About these data: all values are estimated by a machine-learned model of the named method and are neither calculated nor measured. Some random noise has been added.

The table lists the ML-predicted r2SCAN separation energy per unit area (after relaxation, impurity kept on the side that minimizes the energy) for a film of Ag(001) on Ga2O3(100) (β-gallia structure) with a sheet density of 4.3e14 Mn atoms per cm² at the interface (remark: not checked against measurements) as 0.7 J/m2.
The ML-predicted r2SCAN number for the relaxed interfacial work of separation of Au(001) in contact with rock salt-type TaC(001) across an interface containing Cl at a dose of 6.3e14 cm^-2 (remark: not checked against measurements) is 0.4 J/m².
Method: ML-predicted r2SCAN+rVV10; property: work of separation (relaxed, with the impurity staying on whichever surface gives the lower energy); structure: CuAu(101) bonded to C40-type TaSi2(11-21) with F at an areal density of 9.6 nm^-2 in between (remark: this method has passed no lab check, and failed one on pairs that react); value: about 0.36 J/m².
For the Ag(111)-on-W2C(101) (ζ-Fe2N structure) interface carrying a sheet density of 1.1e15 O atoms per cm² (remark: this method has passed no lab check, and failed one on pairs that react), the relaxed work of adhesion at the ML-predicted r2SCAN+rVV10 level of theory is 0.8 J/m2.
Estimated relaxed interfacial work of separation for In(101)/HfO2(001) (tetragonal zirconia structure) with 8.6 atoms of H per square nanometre between film and substrate (remark: not checked against measurements) (ML-predicted r2SCAN): 0.1 J/m2.
For the work of separation of a film of Mo(110) on tetragonal zirconia-type HfO2(001) with 4.7e14 O atoms per square centimetre at the interface (remark: this method failed a lab check: a work of adhesion's change between two substrates), ML-predicted r2SCAN+rVV10 yields 2.2 J/m2.
For B-ended TaB2(0001) (aluminium diboride structure) covered first with B at 13.5 atoms per nm² and then with Pb(111) (remark: this method has passed no lab check, and failed one on pairs that react), the work of adhesion (energy per area to part the interface into relaxed surfaces, leaving the impurity where the energy is lower) expected from ML-predicted r2SCAN+rVV10 is about 1.4 J/m².
The impurity-modified work of separation obtained with ML-predicted r2SCAN for Na(110)/SrF2(111) (fluorite structure) with O at a dose of 8.3e14 cm^-2 between film and substrate (remark: not checked against measurements) is about 0.5 J/m2.
ML-predicted r2SCAN+rVV10 predicts the relaxed separation energy per unit area for the NiAl(110)/fluorite-type CoSi2(111) boundary decorated with H at a coverage of 1/3 ML (remark: this method has passed no lab check, and failed one on pairs that react) to be 2.3 J/m².
Q: What is the ML-predicted r2SCAN+rVV10 relaxed separation energy per unit area for a layer of In(101) on a substrate of C49-type ZrSi2(001) with 5.5e14 B atoms per square centimetre sandwiched between them (remark: this method has passed no lab check, and failed one on pairs that react)? A: 1.1 J/m².
The relaxed separation work (lower of the values for leaving the impurity on the film or on the substrate) that ML-predicted r2SCAN+rVV10 assigns to a layer of Ag(111) on a substrate of Ta-ended TaN(10-12) (tungsten carbide structure) with Mn impurities at 3.5e14 cm⁻² sandwiched between them (remark: this method has passed no lab check, and failed one on pairs that react) is about 2.58 J/m2.
When the interface between Pt(111) and rutile-type IrO2(110) containing H at an areal density of 8.8 nm^-2 (remark: this method has passed no lab check, and failed one on pairs that react) is treated with ML-predicted r2SCAN+rVV10, the relaxed work of separation (impurity left on the energetically preferred surface) is 0.98 J/m².
Applied to the Ni(001)/RuO2(110) (rutile structure) boundary decorated with 2/3 ML of C (remark: this method has passed no lab check, and failed one on pairs that react), ML-predicted r2SCAN+rVV10 gives the work of separation (relaxed, with the impurity staying on whichever surface gives the lower energy) as 1.64 J/m².
Entry for Cu(111) on α-cristobalite-type SiO2(101) with O impurities at 1.2e15 cm⁻² where the two meet (remark: this method failed a lab check: a work of adhesion's change between two substrates): ML-predicted r2SCAN+rVV10 relaxed film-substrate work of separation = 0.31 J/m2.
The table lists the ML-predicted r2SCAN+rVV10 relaxed interfacial work of separation for Cu(111) in contact with ZrO2(101) (tetragonal zirconia structure) across an interface containing 13.2 atoms/nm² of Mn (remark: this method failed a lab check: a work of adhesion's change between two substrates) as 2.01 J/m2.
